tetragonal Ti-In-Ni compound Ti$_3$In$_2$Ni (P4/mmm) | ML-DFT (r2SCAN) | maximum integrated spin magnetization within an atomic sphere: 0.74 μ_B
SrCa3V4O12 (Pm) | ML-r2SCAN+U | maximum integrated spin magnetization within an atomic sphere: 0.79 μ_B
monoclinic Pb$_3$Fe$_2$As$_4$O$_{16}$ (P2$_1$/c) | ML-r2SCAN+U | maximum integrated spin magnetization within an atomic sphere: 4.01 μ_B
orthorhombic W$_{31}$Pt$_6$Mo$_3$Zn$_6$Hf (Cmmm) | ML-DFT (r2SCAN) | maximum integrated spin magnetization within an atomic sphere: 0.40 μ_B
tetragonal silver manganese tin sulfide (Ag$_2$MnSnS$_4$) (I-42m) | ML-DFT (r2SCAN) | maximum integrated spin magnetization within an atomic sphere: 4.20 μ_B
tetragonal Ti-Ru-Mn-Au compound TiRuMnAu (P4mm) | ML-DFT (r2SCAN) | maximum integrated spin magnetization within an atomic sphere: 3.83 μ_B
GeIr3 (P63/mmc) | ML-DFT (r2SCAN) | maximum integrated spin magnetization within an atomic sphere: 0.31 μ_B
RuAg2F6 (P4_2/mnm, no. 136) | ML-DFT (r2SCAN) | maximum integrated spin magnetization within an atomic sphere: 1.15 μ_B
rhombohedral TiMn$_2$In$_2$SiNi$_2$ (R-3m) | ML-DFT (r2SCAN) | maximum integrated spin magnetization within an atomic sphere: 3.53 μ_B
tetragonal Hf-V-Ir compound Hf$_2$VIr (P4/mmm) | ML-DFT (r2SCAN) | maximum integrated spin magnetization within an atomic sphere: 2.00 μ_B
BaMg3MnZn2O8 (Amm2) | ML-DFT (r2SCAN) | maximum integrated spin magnetization within an atomic sphere: 2.49 μ_B
orthorhombic CaNi$_5$P$_6$Ir$_5$ (Pnma) | ML-DFT (r2SCAN) | maximum integrated spin magnetization within an atomic sphere: 0.31 μ_B
V48Fe3RhAu12 (P63/mcm) | ML-DFT (r2SCAN) | maximum integrated spin magnetization within an atomic sphere: 1.65 μ_B
orthorhombic PtNiZnMgS$_4$ (Pmm2) | ML-r2SCAN+rVV10 | maximum integrated spin magnetization within an atomic sphere: 1.08 μ_B
tetragonal Nb$_2$Si$_3$Ni$_6$Ir$_6$Rh (P-4) | ML-DFT (r2SCAN) | maximum integrated spin magnetization within an atomic sphere: 0.65 μ_B
IrI2 (Cmc2_1, no. 36) | ML-r2SCAN+U+rVV10 | maximum integrated spin magnetization within an atomic sphere: 0.59 μ_B
cubic Co-Pd-Zn compound CoPd$_2$Zn (Fm-3m) | ML-DFT (r2SCAN) | maximum integrated spin magnetization within an atomic sphere: 2.21 μ_B
triclinic VFeO$_3$F (P-1) | ML-r2SCAN+U | maximum integrated spin magnetization within an atomic sphere: 3.49 μ_B
Ba2YNi2AlO7 (Ima2) | ML-r2SCAN+U | maximum integrated spin magnetization within an atomic sphere: 1.61 μ_B
trigonal strontium ruthenium tantalum oxide (SrRuTaO$_6$) (P312) | ML-DFT (r2SCAN) | maximum integrated spin magnetization within an atomic sphere: 1.59 μ_B
tetragonal barium copper oxide (Ba$_3$Cu$_2$O$_6$) (I4/mmm) | ML-DFT (r2SCAN) | maximum integrated spin magnetization within an atomic sphere: 0.63 μ_B
monoclinic vanadium tungsten sulfide (V$_3$WS$_8$) (Cm) | ML-r2SCAN+rVV10 | maximum integrated spin magnetization within an atomic sphere: 0.90 μ_B
BaIrSiO6 (C2) | ML-DFT (r2SCAN) | maximum integrated spin magnetization within an atomic sphere: 0.98 μ_B
tetragonal In$_2$GaPt$_2$CrTi$_2$ (P-4m2) | ML-DFT (r2SCAN) | maximum integrated spin magnetization within an atomic sphere: 3.03 μ_B
MnSi (P6/mmm) | ML-DFT (r2SCAN) | maximum integrated spin magnetization within an atomic sphere: 2.09 μ_B
MgIr2Ge (Cmcm) | ML-DFT (r2SCAN) | maximum integrated spin magnetization within an atomic sphere: 0.36 μ_B
YMnTc2O8 (P-1) | ML-r2SCAN+U | maximum integrated spin magnetization within an atomic sphere: 3.97 μ_B
La5FeMn2 (Pbam) | ML-DFT (r2SCAN) | maximum integrated spin magnetization within an atomic sphere: 3.70 μ_B
trigonal Ni-Pt-Ag compound Ni$_2$Pt$_3$Ag (P-3m1) | ML-DFT (r2SCAN) | maximum integrated spin magnetization within an atomic sphere: 1.10 μ_B
FeRe3O12 (P63/m) | ML-r2SCAN+U | maximum integrated spin magnetization within an atomic sphere: 4.13 μ_B
MnSbTe2Br (P21) | ML-r2SCAN+rVV10 | maximum integrated spin magnetization within an atomic sphere: 4.40 μ_B
monoclinic lithium copper oxide (LiCuO$_2$) (P2$_1$/m) | ML-r2SCAN+U | maximum integrated spin magnetization within an atomic sphere: 0.73 μ_B